Estimates from a network trained on simulations for known or invented materials (not first-principles results).

MgZnScAlSe5 [R3m], at 300 K by ML-r2SCAN+rVV10 -> percentage of lattice thermal conductivity from wave-like tunnelling 1.5